Estimated by a model fitted to DFT

formula & space group & case & functional & remark & result \\
\hline
diamond cubic Si & Fd-3m & nearest-neighbour configuration of one Cl atom in an interstitial position and a single Ni interstitial & ML-estimated HSE06 & shallow levels aren't counted & thermodynamic charge transition level (+1/0) from the valence band 1.02 eV \\
hexagonal La2O3 & - & C on La's site next to Mg on La's site & surrogate HSE06 & - & binding energy, neutral complex from neutral partners 4.56 eV \\
wurtzite ZnO & - & substitutional Ta on the Zn sublattice next to a Ti atom occupying a Zn site & ML-estimated HSE06 & - & binding energy (positive if they attract) (Fermi level at the valence band's top) -2.2 eV \\
diamond-cubic Ge & Fd-3m & nearest-neighbour pair of interstitial O and S at a site normally held by Ge & ML-predicted HSE06 & - & complex binding energy, S_Ge(+1) + O_i(0) → S_Ge–O_i(+1) 0.47 eV \\